Calculated results with some random noise added

[approximate HSE06] θ-Al2O3, N on O's site: energy of the +2/+1 transition above the valence band top = 0.13 eV
[approximate HSE06] HfZrO4 [Pc], La atom occupying a Hf site beside Ga in place of one Hf atom, an ordered alloy (remark: the host may rearrange around Ga_Hf–La_Hf(0)): binding energy, neutral complex from neutral partners = 1.3 eV